Estimates, from a fitted model

For each compound: ML-estimated c-axis lattice constant [Å]; ML-estimated thermal conductivity [W/(cm K)]; ML-estimated volume per atom [Å³]; ML-estimated melting temperature [K]; ML-estimated Young's modulus [GPa]
B1 I2 Mn2 O3 Rb1 (R32): 23.2 0.0167 24.9 1108 29.7
P-3 C<sub>6</sub>H<sub>15</sub>P<sub>1.2</sub>V<sub>0.8</sub>ON<sub>3</sub>: 8.2 0.0223 9.37 438 21.4
Ag2 Ge1 Ni1 Se4 (I-42m): 10.3 0.0054 23.0 908 40.3
Ag1 C1 O1 (R3m): 7.2 0.0158 13.83 837 45.0
Ca3 Er1 O6 Rh1 (R-3c): 11.5 0.0204 12.67 2111 176
Ca1 F1 Na1 O1 (P4/nmm): 10.3 0.058 13.55 1738 112
C2 Hf3 Pt5 (P4/mbm): 5.7 0.117 14.64 2235 224
Mo1 O6 Sm1 Sr2 (I4/mmm): 11.3 0.0190 14.29 2188 150
R-3m AlVCO: 18.8 0.147 9.68 2255 322
P6<sub>3</sub>/mmc CsNiCl<sub>2.91</sub>Br<sub>0.09</sub>: 7.2 0.0085 26.2 1018 26.2
P4/nmm TbCoPO: 8.9 0.087 14.68 1840 167
Ag1 Sb2 Tb1 Zn1 (P-3m1): 6.8 0.0148 24.8 1247 73
O5 Tb2 Te2 Ti2 (I4/mmm): 17.0 0.0210 17.22 1716 90
I4<sub>1</sub>/a LiMn<sub>0.6</sub>Tc<sub>0.4</sub>O<sub>4</sub>: 12.2 0.0254 12.28 663 47.2
P4/n SrBK4FO4: 7.5 0.0117 17.41 1215 46.6
Er2 Pb1 Se2 (P4/mbm): 9.3 0.076 26.0 1672 64
P63/mcm V12Rh3C8: 9.8 0.197 10.64 2252 323
P63mc SrFeSO: 9.8 0.0266 18.92 1716 80
Ca1 Cs4 F6 (R-3c): 12.1 0.0073 24.0 1076 32.1
F13 P4 Rb1 (I4/m): 7.7 0.0135 16.67 306 14.1
P63/mmc Er2B3Cl: 13.7 0.152 14.63 2174 186
I4/mmm YPt11C: 6.8 0.165 15.30 1750 187
Se2 Sn1 Y2 (I4/mmm): 17.4 0.078 26.3 1706 73
I4/mmm LuCuSb: 8.1 0.142 20.9 1635 117
C6 K1 N3 O3 Zn1 (R-3): 15.4 0.0220 16.65 604 24.7
R-3m Na4BeAs2: 25.4 0.0236 25.2 1054 30.8
I4/mmm Ho2Al4FeSn2: 20.7 0.164 20.1 1379 111
Cr2 V1 (P6<sub>3</sub>/mmc): 7.2 0.381 12.67 1978 226
P4/mbm Al5V2: 5.0 0.091 14.78 1646 219
N2 O4 Pd1 (I-42d): 5.8 0.0378 13.35 533 30.2
P-3m1 Hf0.95Zr0.05O2: 6.7 0.061 11.43 2833 275
rhodium monosulfide (P6<sub>3</sub>/mmc): 5.8 0.158 14.46 1476 148